A fitted model's guesses

We ran ML-r²SCAN+rVV10 on cubic HfB12(100) on top of cubic In2O3(110) (remark: this method failed a lab check) and found that its work of separation W_sep is 2.7 J/m².

When cubic ErAs(100) on top of cubic HoRh(110) is calculated with ML-r²SCAN+rVV10 (remark: this method failed a lab check), the work of separation W_sep is 1.9 J/m².

We ran ML-r²SCAN+rVV10 on TiSi2(001) (Cmcm) on top of cubic C(100) (remark: this method failed a lab check) and found that its work of separation W_sep is 3.9 J/m².

When R32 Ni3S2(10-11) on R-3m PdCoO2(0001) is calculated with ML-r²SCAN+rVV10 (remark: this method failed a lab check), the work of separation W_sep is 3.2 J/m².

We ran ML-r²SCAN+rVV10 on orthorhombic Sr3GeO(100) on top of cubic CsF(100) (remark: this method failed a lab check) and found that its work of separation W_sep is 0.5 J/m².

We ran ML-r²SCAN+rVV10 on hexagonal YSi2(11-20) on top of tetragonal Cu2ZnGeS4(110) (remark: this method failed a lab check) and found that its work of separation W_sep is 1.0 J/m².

When cubic Mo3Ge(110) on top of tetragonal AuBr(001) is calculated with ML-r²SCAN+rVV10 (remark: this method failed a lab check), the work of separation W_sep is 2.0 J/m².

When hexagonal AuSn(0001) on top of trigonal BaMg2Bi2(0001) is calculated with ML-r²SCAN+rVV10 (remark: this method failed a lab check), the work of separation W_sep is 1.3 J/m².

We ran ML-r²SCAN+rVV10 on hexagonal YInO3(10-10) on top of orthorhombic CdP2(010) (remark: this method failed a lab check) and found that its work of separation W_sep is 1.0 J/m².

When orthorhombic PrScO3(100) on top of cubic SrO(100), coincidence cell 2 is calculated with ML-r²SCAN+rVV10 (remark: this method failed a lab check), the work of separation W_sep is 0.8 J/m².

When hexagonal Ta3AlC2(0001) on top of hexagonal WN(10-10) is calculated with ML-r²SCAN+rVV10 (remark: this method failed a lab check), the work of separation W_sep is 4.3 J/m².

When Cmce LaOS(110) on R-3m Ba2NF(0001) is calculated with ML-r²SCAN+rVV10 (remark: this method failed a lab check), the work of separation W_sep is 1.0 J/m².